Compound & Symmetry & Method & Effective mass of a hole (m*$_h$) [m_0] \\
\hline
tetragonal Ba$_3$ZrSn$_2$O$_9$ & P$\bar{4}$2$_1$m & ML-DFT (r2SCAN) & 2.36 \\